Please note that all values here are machine-learned estimates of the indicated method's results, not actual calculations or measurements. Some random noise has been added.

In this work, the pair binding energy for Pd substituting for Mo paired with an added Ni atom on top of the layer at nearest-neighbour distance in MoS2 monolayer (remark: all defects neutral) at the ML-estimated HSE06 hybrid DFT level is 2.8 eV.
For a system consisting of a substitutional Ag impurity at the Si site adjacent to interstitial Mo in zircon-type ZrSiO₄, the ML-estimated HSE06 hybrid DFT E_b (energy released on pairing) for neutral pair from neutral constituents is 7.8 eV.
In ML-estimated HSE06 hybrid DFT, the E_bind (neutral pair from neutral constituents, > 0 is attractive) associated with the Zr(Ga)–Hfᵢ pair in gallium monoarsenide is about 1.2 eV.
Applied to a C–Ni defect pair (C_N–Ni_i) in wurtzite AlN (No. 186), ML-estimated HSE06 hybrid DFT gives the E_b (neutral pair from neutral constituents, isolated defects minus complex) as 4.8 eV.
The ML-estimated HSE06 hybrid DFT value of the E_bind (energy cost of separating the pair) for neutral defects for the sodium-bismuth pair (Na_i–Bi_S) in 2H-MoS2 (P63/mmc, hexagonal) is 0.83 eV.
Applied to interstitial H next to interstitial Ru in cubic BAs (F-43m), ML-estimated HSE06 hybrid DFT gives the complex binding energy for neutral pair from neutral constituents (positive means attraction) as about 1.6 eV.
Going by ML-estimated HSE06 hybrid DFT, the binding energy of the complex (positive = bound) for neutral defects for the Co_i–Cr_Si complex in zinc-blende SiC should be 2.61 eV.
The value we adopt for the ML-estimated HSE06 hybrid DFT binding energy for neutral pair from neutral constituents (positive = bound) of a vacancy of O next to interstitial O in Si2N2O (Cmc21) is 7.2 eV.
The ML-estimated HSE06 hybrid DFT result for the binding energy Eb (neutral pair from neutral constituents, energy released on pairing) of a substitutional lanthanum atom complexed with a vanadium interstitial defect in diamond (carbon) is 5.3 eV.
For a system consisting of Ba_Mo–S_i in 2H-MoS2, the ML-estimated HSE06 hybrid DFT binding energy E_b (energy cost of separating the pair) for neutral defects is 0.94 eV.
ML-estimated HSE06 hybrid DFT E<sub>bind</sub> for neutral pair from neutral constituents (positive = bound) for the (W<sub>i</sub> + Mg<sub>Ce</sub>) complex in ceria (CeO<sub>2</sub>): about 4.2 eV.
The table lists the ML-estimated HSE06 hybrid DFT E<sub>bind</sub> (isolated defects minus complex) for neutral pair from neutral constituents for a vacancy of Mg next to Mn on Mg's site in MgO (Fm-3m) as 4.24 eV.
The ML-estimated HSE06 hybrid DFT data give the binding energy for neutral defects (positive if bound) for the Co–B complex (Coᵢ–B_Si) in 4H-silicon carbide as 3.24 eV.
In the ML-estimated HSE06 hybrid DFT description of As on O's site next to Ti on Si's site in ZrSiO4 (I41/amd), the binding energy (neutral defects, > 0 is attractive) is 0.3 eV.
